ML estimates for possibly hypothetical materials (not calculations).

WS₂(0001) on a NaTmS₂(101̄4) substrate by ML-r2SCAN+rVV10 with HSE06 band edges (remark: 4f levels left out) -> VBO (WS₂ relative to NaTmS₂) 0.38 eV
NaI(100) on an AgScSe₂(101̄4) substrate by ML-r2SCAN+rVV10 with HSE06 band edges -> VBO (NaI relative to AgScSe₂) -1.71 eV
CaSc₂O₄(001) on a hexagonal CdS(101̄0) substrate by ML-r2SCAN+rVV10 with HSE06 band edges -> VBO (CaSc₂O₄ relative to CdS) -0.93 eV
MgBe₂N₂(101̄1) on an AgInSe₂(110) substrate by ML-r2SCAN+rVV10 with HSE06 band edges -> VBO (MgBe₂N₂ relative to AgInSe₂) -0.13 eV
cubic ZnS(100) on a WS₂(0001) substrate by ML-r2SCAN+rVV10 with HSE06 band edges -> VBO (ZnS relative to WS₂) -0.13 eV
Fm-3m RbF(100) on R-3c Al2O3(0001) by ML-r2SCAN+rVV10 with HSE06 band edges -> VBO (RbF relative to Al₂O₃) -1.84 eV
SiC(110) (F4̄3m) on a tetragonal HfO₂(001) substrate by ML-r2SCAN+rVV10 with HSE06 band edges -> VBO (SiC relative to HfO₂) 2.79 eV
P63mc CdSe(10-10) on P63mc GaN(10-10) by ML-r2SCAN+rVV10 with HSE06 band edges -> VBO (CdSe relative to GaN) 0.67 eV